According to ML-r2SCAN, Ca6GaSi2 (Immm) has a plasma frequency of 1.8 eV.
According to ML-r2SCAN, Au3PdSr3 (C2/m) has a plasma frequency of 3.1 eV.
At the ML-r2SCAN level, MoNb4Pd2Rh6Ta3 (P1) shows a plasma frequency of 3.9 eV.
At the ML-r2SCAN level, Pd8Sc3Zn36Zr9 (Pmmm) shows a plasma frequency of 2.7 eV.
According to ML-r2SCAN, GaHf2Ir5 (Pbam) has a plasma frequency of 2.8 eV.
At the ML-r2SCAN level, Ca4Sc3Zn4In3 (C2/m) shows a plasma frequency of 2.2 eV.
At the ML-r2SCAN level, IrRu3Sc2 (P6_3/mmc) shows a plasma frequency of 3.6 eV.
At the ML-r2SCAN level, Sr2MgRh2 (P4/mbm) shows a plasma frequency of 2.7 eV.